At the ML-r2SCAN meta-GGA level, Ga$_{3}$Ge$_{10}$In$_{2}$Mn$_{10}$Si$_{5}$Y$_{10}$ in P3m1 shows a volume of 19.2 Å³/atom.

According to ML-r2SCAN meta-GGA, CrGa$_{2}$Ni$_{5}$ in P4/mmm has a largest spin moment within a sphere of 2.56 μB.

According to ML-r2SCAN meta-GGA, Bi$_{4}$MgY$_{2}$Zn$_{3}$ in P$\bar{4}$m2 has a reflectance (650 nm) of 53.4 %.

According to ML-r2SCAN and r2SCAN+rVV10, F$_{12}$Sb$_{2}$Sr in P$\bar{4}$m2 has a birefringence of 0.006.

According to ML-r2SCAN meta-GGA, AlCr$_{3}$Nb$_{2}$ in R$\bar{3}$m has a mean sound speed of 4.00 km/s.

According to ML-r2SCAN+rVV10 shifted to the HSE06 gap, orthorhombic F$_{6}$Os has an onset of direct absorption at 1 per μm of 1.95 eV.

At the ML-r2SCAN meta-GGA level, Mg$_{3}$Sr$_{3}$Zn$_{8}$ in Immm shows a reflectance (650 nm) of 71.6 %.

According to ML-r2SCAN+U, Ba$_{6}$Fe$_{5}$O$_{15}$ in P1 has a hole density of states mass of 8.3 m_e.

At the ML-r2SCAN+rVV10 with HSE06 band edges level, Mg on La's site in CaLaAgTe3 in P21/m (remark: further charges may be stable) shows a transition level below conduction band (0/-1) of 1.21 eV.

According to ML-r2SCAN meta-GGA, CoPW$_{4}$ in P4/mcc has an elastic constant (C33) of 509 GPa.

At the ML-r2SCAN+rVV10 shifted to the HSE06 gap level, Al$_{4}$Bi$_{8}$K$_{8}$Li$_{3}$Yb in P4 shows an onset of direct absorption at 1 per μm of 1.15 eV.

According to ML-r2SCAN+U, CoF$_{4}$K$_{2}$ in I4/mmm (at 300 K) has a four phonon percent of heat carrying phonons scattering of 18.9.

At the ML-r2SCAN meta-GGA level, Ta2O5 in Cmcm shows a vibrational free energy (50 K) of 71.2 meV/atom.

At the ML-r2SCAN+rVV10 level, B$_{2}$C$_{6}$Li$_{8}$Se$_{4}$ in P$\bar{1}$ shows a distance to the next valence band of 0.242 eV.

According to ML-r2SCAN+rVV10, AgSe$_{3}$SrY in P2$_{1}$/m has a Debye temperature of 238 K.

At the ML-r2SCAN meta-GGA level, Bi$_{2}$TeZr$_{6}$ in Amm2 shows an interband ε2 (1 eV) of 35.0.

According to ML-r2SCAN meta-GGA, Al$_{4}$Au$_{3}$SiY$_{2}$ in P$\bar{4}$m2 has a lowest plasmon of 14.4 eV.

According to ML-r2SCAN meta-GGA, ScSe in P6$_{3}$/mmc has an elastic constant (C44) of 71.6 GPa.

According to ML-r2SCAN with spin–orbit coupling, C$_{15}$H$_{13}$ClN$_{4}$O$_{4}$ in P$\bar{1}$ has a valence spin splitting coefficient α of 0.0000 eV Å.

According to ML-r2SCAN+rVV10 with HSE06 band edges, CuAu-type NbIr (110) on top of cubic ruthenium diselenide (100) (remark: this method failed a lab check) has a hole barrier of 1.35 eV.

At the ML-r2SCAN meta-GGA level, Ti2CrOs3 in P-3m1 shows a plasmonic quality −ε1/ε2 at 633 nm of 0.00.

At the ML-r2SCAN meta-GGA level, Ir$_{6}$La$_{27}$Ni$_{17}$ in Pnma shows an interband ε2 (0.5 eV) of 79.

At the ML-r2SCAN+rVV10 level, amorphous N$_{25}$Ni$_{27}$O$_{12}$Ta$_{36}$ (mass density 2.773 g cm⁻³) (remark: a learned potential made the glass; the potential biases the coordination) shows a mean coordination of 5.7.

At the ML-r2SCAN+rVV10 level, hexagonal potassium bismuthide (10$\bar{1}$0) with a cubic YAG (100) overlayer shows a shortest distance across of 2.48 Å.

According to ML-r2SCAN meta-GGA, Ag$_{2}$Au$_{4}$Sr in Cmmm has a width of hyperbolic range of 0.000 eV.

At the ML-r2SCAN+rVV10 shifted to the HSE06 gap level, CIF3 in Cmce shows a refractive index at 589 nm of 1.69.

At the ML-r2SCAN meta-GGA level, Cu$_{4}$GeLa in F$\bar{4}$3m (remark: probably metallic, and in good metals electrons carry most of the heat) shows a minimum lattice thermal conductivity of 0.683 W/(m K).

According to ML-r2SCAN meta-GGA, Ca$_{2}$F$_{9}$K$_{4}$ in R3 has a resistivity times mean free path of 129 ×10⁻¹⁶ Ω m².

At the ML-r2SCAN+rVV10 shifted to the HSE06 gap level, AcSiS3 in P21/c shows a refractive index at long wavelengths of 2.34.

At the ML-r2SCAN meta-GGA level, BiCaLaO$_{6}$Sr in Pc shows a largest harvesting figure of 0.52 GPa.

At the ML-r2SCAN meta-GGA level, BaFe$_{6}$Pt$_{2}$Th$_{24}$Yb in Cm shows a Young's modulus of 63 GPa.

At the ML-r2SCAN meta-GGA level, Ag$_{2}$F$_{9}$IrRb$_{3}$ in P$\bar{3}$m1 shows a spin polarisation at Fermi level of -100 %.